Estimates, from a fitted model

For each compound: ML-estimated band gap [eV]; ML-estimated total thermal conductivity [W/(cm K)]; ML-estimated incompressibility [GPa]; ML-estimated Young modulus [GPa]; ML-estimated polycrystalline shear modulus [GPa]
AsCrSe3 is 0.78 0.0197 36.4 54 22
MoSeO4 is 2.7 0.0253 39.4 57 22
ZrCo0.94Ni0.06Sb is 0.8 0.140 135 200 80
Cs4GeS12V4 [C2/c] is 1.1 0.0074 17.2 23 9
SrTi0.6Zr0.4Ge3O9 is 4.0 0.0204 102 120 44
Fe0.66Bi1.34O3 is 2.1 0.0215 66 80 32
Hg0.9Mn0.1S is 1.6 0.0076 52 40 15
CuGe0.7Sn0.3AsSe is 0.8 0.0245 66 73 28